## BeB4Se7 [C2]
ML-r2SCAN results
electronic permittivity by r2SCAN: 7.43

## amorphous SiO2/HfO2 with a mixed-oxide dipole layer (50% Ce, 50% Ra)
ML-r2SCAN results
remark: a learned potential made the glass; this method failed a lab check; the HfO2 is largely crystalline
threshold shift: -0.744 V